# Approximate values from a learned model for possibly hypothetical materials

HoSi₂Zr₂ (P3̄m1, #164), (101̄1) face | ML-RPBE | adsorption energy of H by RPBE -0.9 eV
film of B2 ErMg(100) on rhombohedral CuAlO₂(011̄2) | ML-r²SCAN+rVV10 with HSE06 band edges (remark: this method failed a lab check; 4f levels left out) | electron barrier 1.1 eV
As₂S₁₄Sc₂Ta₃Zn₃ (Pmn2₁, #31) | ML-HSE06 hybrid DFT | estimated band gap 0.1 eV
Au₃Cu/Si(110) stack, with interfacial Te | ML-r²SCAN with HSE06 band edges (remark: this method failed a lab check) | electron barrier 0.4 eV
F₆MgSe (R3̄, #148) | ML-r2SCAN meta-GGA | static dielectric constant 8
Ba9Sr2Ta4Bi6O30 (P-1), (01-1) surface | ML-r2SCAN meta-GGA | ionization energy 4.4 eV
LaMo₄O₁₂Y (P2₁/m, #11), temperature: 300 K | ML-r²SCAN+U | isotopically pure lattice thermal conductivity 4 W/(m K)
manganese(II) oxide (F4̄3m, #216), Liᵢ | ML-HSE06 hybrid DFT (remark: further charges may be stable) | transition level above valence band (+1/0) 2.3 eV